Output of a DFT surrogate:

Ca6Mg7F26 [Immm], (100) surface, from the bulk band edges by ML-HSE => IP 9.96 eV
CaTa2O4 (100) [P21], from the bulk band edges by ML-HSE => IP 2.65 eV
CrSb(AsO4)2 (010) [P21/m], from the bulk band edges by ML-HSE => IP 7.85 eV
Cs2SrHgBi2 (110) [Pmc21], from the bulk band edges by ML-r2SCAN+rVV10 => IP 2.44 eV
Ca3V2O8 (calcium orthovanadate) [Cmce], (001)-oriented surface, from the bulk band edges by ML-r2SCAN+U => IP 5.76 eV
Li2GeTeS2 (100) [Imm2], from the bulk band edges by ML-HSE => IP 6.00 eV
BaAu2SnSe4 [I222], (001) surface, from the bulk band edges by ML-HSE => IP 5.43 eV
LiLaOTe (010) [P212121], from the bulk band edges by ML-HSE => IP 4.96 eV